Formula & Method & Remark & Young's modulus [GPa] \\
\hline
amorphous Zr48Co24Fe12Al16 & ML-r2SCAN & a learned potential made the glass; the modulus is about 15% above a fully relaxed glass's & 94 \\